A fitted model's guesses

In4MgPt3 in Im-3m by ML-r2SCAN+rVV10 => shear modulus 27.4 GPa
AgO3Sr2 in Aem2 by ML-r²SCAN => shear modulus 47.2 GPa